Machine-learning estimates, not calculations

According to estimated HSE06, an extra F atom between lattice sites paired with Be occupying one C site at nearest-neighbour distance in 4H-SiC has a binding energy (attraction positive) for Be_C(-1) + F_i(+1) → Be_C–F_i(0) of 3.02 eV.